# Approximate values from a learned model (not calculations)

| Formula | Method | ρ_mass [g/cc] |
|---|---|---|
| a-As16Al10S48Se26 | an ML model of a learned potential | 3.09 |
| amorphous Mg46Al33Si21 oxide | an ML model of a learned potential | 2.77 |
| amorphous Pd50Y35V15 oxide | an ML model of a learned potential | 4.61 |
| amorphous S12Te88 | an ML model of a learned potential | 5.60 |
| amorphous 69.3SiO2-26.1Al2O3-4.6Y2O3 (mol%) | an ML model of a learned potential | 2.62 |
| a-Si0.91Y0.09O1.28N0.45 | an ML model of a learned potential | 2.74 |
| amorphous Ge11Si3Se86 | an ML model of a learned potential | 3.93 |
| a-Ge17Ga7Te47Se29 | an ML model of a learned potential | 4.96 |
| amorphous As30La29Y24Ti17 oxide | an ML model of a learned potential | 5.03 |
| a-Ge16Ga7Te77 | an ML model of a learned potential | 5.38 |
| amorphous 51.4Ta2O5-22Al2O3-10.1Sc2O3-16.5SiO2 (mol%) | an ML model of a learned potential | 5.56 |
| amorphous 83SiO2-14La2O3-2.9Ta2O5 (mol%) | an ML model of a learned potential | 3.50 |
| a-As37Ge6Se51S6 | an ML model of a learned potential | 4.08 |
| amorphous 56.1Al2O3-22.8MgO-14.6SiO2-6.5La2O3 (mol%) | an ML model of a learned potential | 3.23 |
| a-Si19Sb23Se58 | an ML model of a learned potential | 4.09 |
| amorphous Si59Ti26Al15 oxide | an ML model of a learned potential | 2.56 |
| a-Sb12Te88 | an ML model of a learned potential | 6.03 |
| amorphous Si62Al24Y14 oxide | an ML model of a learned potential | 2.72 |
| amorphous Si53Sc35Ti12 oxide | an ML model of a learned potential | 2.83 |
| a-Al0.49Si0.28La0.23O0.872N0.512 | an ML model of a learned potential | 3.97 |
| amorphous 82SiO2-13MgO-5TiO2 (mol%) | an ML model of a learned potential | 2.26 |
| amorphous Sr45Se45Al10 oxide | an ML model of a learned potential | 4.01 |
| amorphous Sb29Si11S60 | an ML model of a learned potential | 3.29 |
| amorphous Ge31Mg6S7Se56 | an ML model of a learned potential | 4.01 |
| a-Si0.69Al0.19Y0.07La0.05O1.684N0.107 | an ML model of a learned potential | 2.79 |
| amorphous Ga55Mg45 oxynitride with 28% N | an ML model of a learned potential | 3.74 |
| a-Al15Ga34Te51 | an ML model of a learned potential | 4.81 |
| a-Ge51Sb10Se39 | an ML model of a learned potential | 4.85 |
| amorphous Ge19Si10Te56Se15 | an ML model of a learned potential | 4.75 |
| amorphous 76SiO2-17La2O3-7TiO2 (mol%) | an ML model of a learned potential | 3.55 |
| amorphous Ge18Te56Se26 | an ML model of a learned potential | 4.99 |
| a-Sb23As10S43Se24 | an ML model of a learned potential | 4.06 |